Rough figures, taken from calculations and perturbed at random

When the (La_Al–Mg_Al) defect complex in alpha-Al2O3 is calculated with approximate hybrid DFT (HSE06), the acceptor level (0/-1) above Ev is 2.01 eV.
When the (Al_Si–F_O) defect complex in zircon (ZrSiO4) is calculated with approximate hybrid DFT (HSE06), the pairing energy (isolated defects minus complex) for Fermi level at the valence band maximum is 0.64 eV.
We ran approximate hybrid DFT (HSE06) on the (Na_Zn–Na_Zn) defect complex in wurtzite ZnO [P63mc] (remark: a level of Na_Zn may be missing) and found that its pairing energy (isolated defects minus complex) for Fermi level at the conduction band minimum is -0.83 eV.
When the (Be_B–C_As) defect complex in zinc-blende BAs is calculated with approximate hybrid DFT (HSE06) (remark: Be_B–C_As(0) may not be converged), the pairing energy (isolated defects minus complex) for neutral defects is 0.57 eV.
When a C_La center in hexagonal La2O3 [P-3m1] is calculated with approximate hybrid DFT (HSE06) (remark: C_La(-5) may not be converged; C_La can rearrange into a lower defect; the host may rearrange around C_La(-5); the host may rearrange around C_La(-4)), the transition level (-4/-5) above Ev is 5.19 eV.
When the (V_O–H_i) defect complex in C-type Sc2O3 is calculated with approximate hybrid DFT (HSE06) (remark: the atom fills the vacancy), the pairing energy (isolated defects minus complex) for neutral defects is 2.99 eV.
When Li on Al's site next to O on N's site in wurtzite AlN [P63mc] is calculated with approximate hybrid DFT (HSE06), the pairing energy (isolated defects minus complex) for neutral defects is 5.78 eV.
We ran approximate hybrid DFT (HSE06) on the (V_O–V_O) defect complex in rutile TiO2 [P42/mnm] (remark: sensitive to the host's soft mode) and found that its pairing energy (isolated defects minus complex) for V_O^{×} + V_O^{×} → (V_O-V_O)^{×} is -0.31 eV.
We ran approximate hybrid DFT (HSE06) on the (C_S–Cl_S) defect complex in molybdenite (MoS2) [P63/mmc] and found that its pairing energy (isolated defects minus complex) for neutral defects is 0.85 eV.
When the (Li_Ga–N_O) defect complex in beta-Ga2O3 [C2/m] is calculated with approximate hybrid DFT (HSE06), the triple acceptor level (-2/-3) below Ec is 0.86 eV.
We ran approximate hybrid DFT (HSE06) on Sc on Si's site next to Si on C's site in 4H-SiC [P63mc] and found that its pairing energy (isolated defects minus complex) for neutral defects is 0.6 eV.
When the (Al_Zn–H_i) defect complex in zinc-blende ZnSe is calculated with approximate hybrid DFT (HSE06), the pairing energy (isolated defects minus complex) for Fermi level in the middle of the gap is 0.2 eV.